Within ML-DFT-r2SCAN, a neutral N monovacancy (V$_\text{N}$) in C$_{16}$H$_{13}$N$_{3}$O$_{5}$ (space group #4) (at the N-rich extreme) is found to have a change in total magnetic moment of 0.97 μ_B. Within ML-DFT-r2SCAN, a neutral Si monovacancy (V$_\text{Si}$) in SrLaSi$_{4}$N$_{7}$ (space group #8) (at the Si-rich extreme) is found to have a change in total magnetic moment of 0.01 μ_B. Within ML-DFT-r2SCAN, a neutral O vacancy in BaSrSi2O6 (space group P4mm) (O-rich) is found to have a change in total magnetic moment of 0.00 μ_B. Within ML-DFT-r2SCAN, a neutral Si monovacancy (V$_\text{Si}$) in Fe$_{4}$Si (space group #87) (at the Si-rich extreme) is found to have a change in total magnetic moment of 1.83 μ_B. Within ML-DFT-r2SCAN, a neutral Pu monovacancy (V$_\text{Pu}$) in Pu$_{4}$Mg$_{4}$Fe$_{3}$Au$_{12}$ (space group #123) (at the Pu-rich extreme) is found to have a change in total magnetic moment of 4.60 μ_B. A neutral Cu vacancy in TaGa2Cu2 (space group P4/mbm) (Cu-rich) was studied in ML-DFT-r2SCAN, where its change in total magnetic moment equals 0.00 μ_B. A neutral O monovacancy (V$_\text{O}$) in Ga$_{2}$SiO$_{5}$ (space group #65) (at the O-rich extreme) was studied in ML-DFT-r2SCAN, where its change in total magnetic moment equals 0.01 μ_B. A neutral Ge monovacancy (V$_\text{Ge}$) in GeTe$_{2}$ (space group #14) (at the Ge-rich extreme) was studied in ML-r2SCAN+rVV10, where its change in total magnetic moment equals 0.01 μ_B.